{"compound": "Mg13Se7S6", "space_group": "P63, hexagonal", "system": "point defect V_S, under the most favorable growth conditions for the defect", "method": "ML-r2SCAN+rVV10 with HSE06 band edges", "remark": "further charges may be stable", "formation energy with Fermi level in mid gap [eV]": 1.07}
{"compound": "Ca6Sb2NP", "space_group": "P21/c, monoclinic", "system": "point defect Sb_N, under the most favorable growth conditions for the defect", "method": "ML-r2SCAN+rVV10 with HSE06 band edges", "remark": "further charges may be stable", "formation energy with Fermi level in mid gap [eV]": 2.50}
{"compound": "CaAl4S7", "space_group": "Pmn21, orthorhombic", "system": "point defect La_Ca, under the most favorable growth conditions for the defect", "method": "ML-r2SCAN with HSE06 band edges", "remark": "further charges may be stable", "formation energy with Fermi level in mid gap [eV]": -0.17}
{"compound": "Cd3ZnTe4", "space_group": "P-43m", "system": "interstitial Te, in the growth that favours it most", "method": "ML-r2SCAN+rVV10 with HSE06 band edges", "remark": "further charges may be stable", "formation energy with Fermi level in mid gap [eV]": 1.73}
{"compound": "MgHfN2", "space_group": "I41/amd, tetragonal", "system": "point defect Cu_N", "method": "an ML model of the study of a defect (r2SCAN, against HSE06's band edges)", "remark": "further charges may be stable", "defect's formation energy in mid-gap, under the growth that favours it [eV]": 3.61}
{"compound": "Ba6SrSi(BO3)6", "space_group": "R-3, rhombohedral", "system": "point defect Ni_Si, under the most favorable growth conditions for the defect", "method": "ML-r2SCAN with HSE06 band edges", "remark": "further charges may be stable", "formation energy with Fermi level in mid gap [eV]": -1.25}
{"compound": "BaAs2", "space_group": "Pc, monoclinic", "system": "point defect V_As, under the most favorable growth conditions for the defect", "method": "ML-r2SCAN+rVV10 with HSE06 band edges", "remark": "further charges may be stable", "formation energy with Fermi level in mid gap [eV]": 0.88}
{"compound": "Ta2O5", "space_group": "C2/c, monoclinic", "system": "point defect N_O, under the most favorable growth conditions for the defect", "method": "ML-r2SCAN with HSE06 band edges", "remark": "further charges may be stable", "formation energy with Fermi level in mid gap [eV]": 1.88}
{"compound": "MgAu2O3", "space_group": "P6322, hexagonal", "system": "point defect O_i, under the most favorable growth conditions for the defect", "method": "ML-r2SCAN with HSE06 band edges", "remark": "further charges may be stable", "formation energy with Fermi level in mid gap [eV]": 1.80}
{"compound": "ordered Cs2Zr2.5Ti0.5O7", "space_group": "C2, monoclinic", "system": "point defect O_i", "method": "an ML model of the study of a defect (r2SCAN, against HSE06's band edges)", "remark": "further charges may be stable", "defect's formation energy in mid-gap, under the growth that favours it [eV]": 1.11}
{"compound": "ordered Ga0.2Al0.8N", "space_group": "Cc, monoclinic", "system": "point defect C_N, under the most favorable growth conditions for the defect", "method": "ML-r2SCAN with HSE06 band edges", "remark": "further charges may be stable", "formation energy with Fermi level in mid gap [eV]": 2.60}
{"compound": "BaTiO3", "space_group": "R3m, rhombohedral", "system": "point defect H_i", "method": "an ML model of the study of a defect (r2SCAN, against HSE06's band edges)", "remark": "further charges may be stable", "defect's formation energy in mid-gap, under the growth that favours it [eV]": 0.61}
{"compound": "AgZnInSe3", "space_group": "Cm, monoclinic", "system": "point defect Mn_Zn, under the most favorable growth conditions for the defect", "method": "ML-r2SCAN+rVV10 with HSE06 band edges", "remark": "further charges may be stable", "formation energy with Fermi level in mid gap [eV]": -0.08}
{"compound": "UOF", "space_group": "R-3m", "system": "U vacancy, in the growth that favours it most", "method": "ML-r2SCAN with HSE06 band edges", "remark": "further charges may be stable", "formation energy with Fermi level in mid gap [eV]": 1.18}
{"compound": "Cu2ZnSnSeS3", "space_group": "P1, triclinic", "system": "point defect Ge_S, under the most favorable growth conditions for the defect", "method": "ML-r2SCAN with HSE06 band edges", "remark": "further charges may be stable", "formation energy with Fermi level in mid gap [eV]": 2.06}
{"compound": "Sr6YAl(BO3)6", "space_group": "R-3", "system": "O vacancy, in the growth that favours it most", "method": "ML-r2SCAN with HSE06 band edges", "remark": "further charges may be stable", "formation energy with Fermi level in mid gap [eV]": 1.50}
{"compound": "InTaO4", "space_group": "P21/c, monoclinic", "system": "point defect I_O, under the most favorable growth conditions for the defect", "method": "ML-r2SCAN with HSE06 band edges", "remark": "further charges may be stable", "formation energy with Fermi level in mid gap [eV]": 2.25}
{"compound": "Li2BaAsP", "space_group": "I4mm", "system": "Ca on Ba's site", "method": "an ML model of the study of a defect (r2SCAN, against HSE06's band edges, with one trapped carrier's self-interaction removed)", "remark": "further charges may be stable", "defect's formation energy in mid-gap, under the growth that favours it [eV]": 0.23}
{"compound": "Mg2ZnO3", "space_group": "P-3m1, trigonal", "system": "point defect Al_Zn, under the most favorable growth conditions for the defect", "method": "ML-r2SCAN with HSE06 band edges", "remark": "further charges may be stable", "formation energy with Fermi level in mid gap [eV]": -0.34}
{"compound": "ordered Ge0.25Si0.75", "space_group": "P-4m2, tetragonal", "system": "point defect P_Ge, under the most favorable growth conditions for the defect", "method": "ML-r2SCAN with HSE06 band edges", "remark": "further charges may be stable", "formation energy with Fermi level in mid gap [eV]": 0.28}
{"compound": "ScGa2As3", "space_group": "Cc, monoclinic", "system": "point defect As_Ga, under the most favorable growth conditions for the defect", "method": "ML-r2SCAN+rVV10 with HSE06 band edges", "remark": "further charges may be stable", "formation energy with Fermi level in mid gap [eV]": 1.42}
{"compound": "Ag3PSe4", "space_group": "I-42m", "system": "Se vacancy, in the growth that favours it most", "method": "ML-r2SCAN with HSE06 band edges", "remark": "further charges may be stable", "formation energy with Fermi level in mid gap [eV]": 0.99}
{"compound": "SrHf(PO4)2", "space_group": "C2/m", "system": "P vacancy", "method": "an ML model of the study of a defect (r2SCAN, against HSE06's band edges, with one trapped carrier's self-interaction removed)", "remark": "further charges may be stable", "defect's formation energy in mid-gap, under the growth that favours it [eV]": 5.42}
{"compound": "BaYAgSe3", "space_group": "Cmcm", "system": "interstitial H, in the growth that favours it most", "method": "ML-r2SCAN+rVV10 with HSE06 band edges", "remark": "further charges may be stable", "formation energy with Fermi level in mid gap [eV]": 1.98}
{"compound": "PbTiO3", "space_group": "Pbam, orthorhombic", "system": "point defect Nb_Ti", "method": "an ML model of the study of a defect (r2SCAN, against HSE06's band edges, with one trapped carrier's self-interaction removed)", "remark": "further charges may be stable", "defect's formation energy in mid-gap, under the growth that favours it [eV]": 0.25}
{"compound": "ordered CdSn0.5Si0.5P2", "space_group": "I-4, tetragonal", "system": "point defect Sb_Sn", "method": "an ML model of the study of a defect (r2SCAN, against HSE06's band edges)", "remark": "further charges may be stable", "defect's formation energy in mid-gap, under the growth that favours it [eV]": 1.00}
{"compound": "BaMnSi2S6", "space_group": "C2/c, monoclinic", "system": "point defect V_Ba, under the most favorable growth conditions for the defect", "method": "ML-r2SCAN+rVV10 with HSE06 band edges", "remark": "further charges may be stable", "formation energy with Fermi level in mid gap [eV]": 0.14}
{"compound": "Al5C3N", "space_group": "P63mc, hexagonal", "system": "point defect Ag_Al, under the most favorable growth conditions for the defect", "method": "ML-r2SCAN with HSE06 band edges", "remark": "further charges may be stable", "formation energy with Fermi level in mid gap [eV]": 3.61}
{"compound": "C8H7BaNO5", "space_group": "P-1, triclinic", "system": "point defect Al_N, under the most favorable growth conditions for the defect", "method": "ML-r2SCAN with HSE06 band edges", "remark": "further charges may be stable", "formation energy with Fermi level in mid gap [eV]": 3.99}
{"compound": "LiGaGeO4", "space_group": "R3", "system": "interstitial Cd", "method": "an ML model of the study of a defect (r2SCAN, against HSE06's band edges, with one trapped carrier's self-interaction removed)", "remark": "further charges may be stable", "defect's formation energy in mid-gap, under the growth that favours it [eV]": 0.68}
{"compound": "Be6ZnC2N2", "space_group": "R-3m, rhombohedral", "system": "point defect V_C", "method": "an ML model of the study of a defect (r2SCAN, against HSE06's band edges, with one trapped carrier's self-interaction removed)", "remark": "further charges may be stable", "defect's formation energy in mid-gap, under the growth that favours it [eV]": 2.19}
{"compound": "Al2Co2GeS7", "space_group": "C2, monoclinic", "system": "point defect Al_S, under the most favorable growth conditions for the defect", "method": "ML-r2SCAN+rVV10 with HSE06 band edges", "remark": "further charges may be stable", "formation energy with Fermi level in mid gap [eV]": 4.17}